Rough figures, taken from calculations and perturbed at random

monoclinic HfO2, Zr-on-Hf substitution adjacent to one Zr atom in place of a host Hf atom by approximate HSE06 → transition level above valence band (0/-1) 5.31 eV
4H-SiC, N interstitial next to the As-on-Si substitution by approximate HSE06 (remark: N_i can rearrange into a lower defect) → charge-conserving binding energy for As_Si(+1) + N_i(+1) → As_Si–N_i(+2) -0.68 eV